Values estimated by a neural network:

a Mo3Be electrode on amorphous HfO2 was studied in ML-r2SCAN (remark: a learned potential made the glass), where its work of separation with slabs frozen at the interface geometry equals 2.82 J/m².

Within ML-r2SCAN, a largely disordered Mg3La electrode on amorphous ZrO2 (remark: a learned potential made the glass) is found to have a work of separation with slabs frozen at the interface geometry of 3.06 J/m².

crystalline W3Ti on amorphous ZrO2 was studied in ML-r2SCAN (remark: a learned potential made the glass), where its work of separation with slabs frozen at the interface geometry equals 3.66 J/m².

a Tc electrode on amorphous HfSiO4, interfacial oxygen 2 nm⁻² was studied in ML-r2SCAN (remark: a learned potential made the glass), where its work of separation with slabs frozen at the interface geometry equals 1.48 J/m².

Within ML-r2SCAN, an Au3Sr electrode on amorphous ZrO2, interfacial oxygen 4.5 nm⁻² (remark: a learned potential made the glass) is found to have a work of separation with slabs frozen at the interface geometry of 2.87 J/m².

an AlNb electrode on amorphous ZrO2 was studied in ML-r2SCAN (remark: a learned potential made the glass), where its work of separation with slabs frozen at the interface geometry equals 2.30 J/m².

Within ML-r2SCAN, a Pt3Ta electrode on amorphous HfSiO4, interfacial oxygen 2 nm⁻² (remark: a learned potential made the glass) is found to have a work of separation with slabs frozen at the interface geometry of 1.60 J/m².

a Sb3Cu electrode on amorphous Al2O3 was studied in ML-r2SCAN (remark: a learned potential made the glass), where its work of separation with slabs frozen at the interface geometry equals 0.25 J/m².

Within ML-r2SCAN, a La3Hf electrode on amorphous HfO2, interfacial oxygen 7 nm⁻² (remark: a learned potential made the glass) is found to have a work of separation with slabs frozen at the interface geometry of 3.34 J/m².

a GaMg electrode on amorphous HfSiO4 was studied in ML-r2SCAN (remark: a learned potential made the glass), where its work of separation with slabs frozen at the interface geometry equals 1.29 J/m².

Within ML-r2SCAN, In3Ca on amorphous SiO2 (remark: a learned potential made the glass) is found to have a work of separation with slabs frozen at the interface geometry of 1.21 J/m².

a Bi3Ni electrode on amorphous Al2O3 was studied in ML-r2SCAN (remark: a learned potential made the glass), where its work of separation with slabs frozen at the interface geometry equals 0.16 J/m².

Within ML-r2SCAN, GaPt on amorphous Al2O3 with 4.5 O/nm² between them (remark: a learned potential made the glass) is found to have a work of separation with slabs frozen at the interface geometry of 2.58 J/m².

Within ML-r2SCAN, a Mo3Bi electrode on amorphous HfO2 (remark: a learned potential made the glass) is found to have a work of separation with slabs frozen at the interface geometry of 0.52 J/m².

Within ML-r2SCAN, an IrY electrode on amorphous HfSiO4 (remark: a learned potential made the glass) is found to have a work of separation with slabs frozen at the interface geometry of 2.10 J/m².

a Cu3Pt electrode on amorphous SiO2 was studied in ML-r2SCAN (remark: a learned potential made the glass), where its work of separation with slabs frozen at the interface geometry equals 0.54 J/m².

Within ML-r2SCAN, a ZrY electrode on amorphous HfSiO4 (remark: a learned potential made the glass) is found to have a work of separation with slabs frozen at the interface geometry of 2.90 J/m².

a largely disordered Mg3Mo electrode on amorphous ZrO2 was studied in ML-r2SCAN (remark: a learned potential made the glass), where its work of separation with slabs frozen at the interface geometry equals 2.83 J/m².

a W3Cu electrode on amorphous Al2O3 was studied in ML-r2SCAN (remark: a learned potential made the glass), where its work of separation with slabs frozen at the interface geometry equals 1.94 J/m².

Within ML-r2SCAN, MgSi on amorphous HfO2 with 7 O/nm² between them (remark: a learned potential made the glass) is found to have a work of separation with slabs frozen at the interface geometry of 3.50 J/m².

an Y3Au electrode on amorphous Al2O3, interfacial oxygen 7 nm⁻² was studied in ML-r2SCAN (remark: a learned potential made the glass), where its work of separation with slabs frozen at the interface geometry equals 3.16 J/m².

a Mn3Lu electrode on amorphous ZrO2, interfacial oxygen 7 nm⁻² was studied in ML-r2SCAN (remark: a learned potential made the glass), where its work of separation with slabs frozen at the interface geometry equals 3.66 J/m².

Within ML-r2SCAN, Co3Cr on amorphous ZrO2 (remark: a learned potential made the glass) is found to have a work of separation with slabs frozen at the interface geometry of 2.33 J/m².

a crystalline Re3Zn electrode on amorphous HfO2 was studied in ML-r2SCAN (remark: a learned potential made the glass), where its work of separation with slabs frozen at the interface geometry equals 1.83 J/m².